Properties predicted by machine learning for possibly hypothetical materials (not first-principles results).

film of Al (001) on corundum-structured In2O3 (0001)
functional: ML-r²SCAN+rVV10
remark: this method failed a lab check
work of separation: 1.71 J/m²

Nb3Pb/AlP (001)
functional: ML-r²SCAN with HSE06 band edges
remark: this method failed a lab check
electron barrier: 0.61 eV

cubic BeLi2Cl4(111) surface (Fd-3m)
functional: ML-r²SCAN+rVV10
ionization potential: 7.23 eV

Si1−xGex (x = 0.25)–Si0.0625Ge0.90625Sn0.03125 heterointerface (substrate: Si(001))
functional: ML-HSE06 with spin–orbit coupling
remark: this method failed a lab check
hole barrier from the first layer into the second: -0.80 eV

hexagonal MgB2O8H8 (P6_1)
functional: ML-r²SCAN and r²SCAN+rVV10
static dielectric constant: 5.39

amorphous Si21.6Zn17.6O60.8
functional: ML-r²SCAN+rVV10
remark: a learned potential made the glass
Young's modulus: 69 GPa

monoclinic IrScCa2O6 (P2_1/c)
functional: ML-r2SCAN
mean linear thermal expansion at 300 K: 7.6 ppm/K

Ti3Pt/SiGe (001)
functional: ML-r2SCAN
interface energy: 0.18 J/m²

amorphous Zn27.3In18.2O54.5
functional: ML-r²SCAN+rVV10
remark: a learned potential made the glass
Young's modulus: 99 GPa

rhombohedral ordered Ba0.5Sr0.5Te (R-3m)
functional: ML-r²SCAN+rVV10
predicted band gap: 1.95 eV

tetragonal Al8AuCe2 (P4/mmm)
functional: ML-r2SCAN
plasma frequency: 3.24 eV

orthorhombic MgLi2Br4 (Cmmm)
functional: ML-r2SCAN
electron effective mass: 0.35 m_e

monoclinic Cs3HTe2 (P2_1/c)
functional: ML-r²SCAN+rVV10
electron effective mass: 0.46 m_e

tetragonal CsEuS2O8 (P-4n2)
functional: ML-r2SCAN
electron effective mass: 16.4 m_e

Cu (111)/Bi2O2Te (103) contact
functional: ML-r²SCAN+rVV10 with HSE06 band edges
remark: this method failed a lab check
electron barrier: -0.43 eV

amorphous Bi59Nb26La8Pb7 oxide
functional: ML-r²SCAN+rVV10
remark: a learned potential made the glass
Young's modulus: 50.0 GPa